Machine-learning estimates, not calculations

- orthorhombic Ti₆Ge₅(011) covered by cubic PtIn₂(111): surrogate r²SCAN+rVV10 work of separation 2.22 J/m²
- I-42m Cu2HgGeS4(001) on I-4 Cu2ZnSnS4(001): surrogate r²SCAN+rVV10 work of separation 1.05 J/m²
- Ti(0001) in contact with Ti-terminated Ti₅Si₃(0001) (Mn5Si3 structure): surrogate r²SCAN+rVV10 (remark: this method has passed no lab check, and failed one on pairs that react) work of separation 3.98 J/m²
- cubic ZnTe(110) covered by orthorhombic GdAlO₃(001): surrogate r²SCAN+rVV10 work of separation 0.62 J/m²
- Pnma Pd3B(001) on I-42m Cu2CdGeTe4(110): surrogate r²SCAN+rVV10 (remark: this method failed a lab check: work of separation) work of separation 1.48 J/m²
- orthorhombic CaCl₂(010) covered by cubic PtAs₂(110): surrogate r²SCAN+rVV10 work of separation 0.65 J/m²
- cubic PrHg(110) covered by orthorhombic Ta₅B₆(010): surrogate r²SCAN+rVV10 work of separation 2.96 J/m²
- Pnma YAlO3(001) on P21/m HfSe3(10-1): surrogate r²SCAN+rVV10 work of separation 0.59 J/m²
- Fm-3m Rb2Se(110) on Pnma SrHfO3(001): surrogate r²SCAN+rVV10 work of separation 0.85 J/m²
- cubic ZrRu(110) covered by cubic Ta(111): surrogate r²SCAN+rVV10 work of separation 3.94 J/m²
- trigonal SrSb₂O₆(11-20) covered by trigonal PtTe₂(0001): surrogate r²SCAN+rVV10 (remark: this method failed a lab check: work of separation) work of separation 0.43 J/m²
- tetragonal HfH₂(101) covered by hexagonal YB₂(11-20): surrogate r²SCAN+rVV10 work of separation 2.34 J/m²